Machine-learning estimates, not calculations

At the ML-estimated r2SCAN+rVV10 level, tetragonal W₂B(101)/cubic InSb(110) (remark: this method failed a lab check: work of separation) shows a work of separation of 2.42 J/m^2.